NaCl-type NdSb(100)/WC-type MoP(10-11) stack by ML-r²SCAN+rVV10 (remark: this method failed a lab check) -> ideal work of separation 1.98 J/m2
tetragonal Sn(101)/monoclinic Ga4GeO8(001) stack, coincidence cell 2 by ML-r²SCAN+rVV10 (remark: this method failed a lab check) -> ideal work of separation 0.89 J/m2
rhombohedral Bi2GeTe4(0001)/SmTeN(001) [P4/nmm] stack by ML-r²SCAN+rVV10 (remark: this method failed a lab check) -> ideal work of separation 0.37 J/m2
I4mm BaSrTi2O6(110) [perovskite (100)] on P-3m1 Cs2PtC2(10-10) by ML-r²SCAN+rVV10 (remark: this method failed a lab check) -> ideal work of separation 0.71 J/m2
F-43m ZnTe(110) on F-43m CdTe(110) by ML-r²SCAN+rVV10 (remark: this method failed a lab check) -> ideal work of separation 0.68 J/m2
Pnnm FeAs2(010) on P-3m1 Pr2O3(0001) by ML-r²SCAN+rVV10 (remark: this method failed a lab check) -> ideal work of separation 0.71 J/m2
I4/mcm Ta2Ni(101) on Ibam Ti6Ge5(110) by ML-r²SCAN+rVV10 (remark: this method failed a lab check) -> ideal work of separation 4.49 J/m2
hexagonal PtSb(10-11)/4H SiC(11-20) stack by ML-r²SCAN+rVV10 (remark: this method failed a lab check) -> ideal work of separation 2.44 J/m2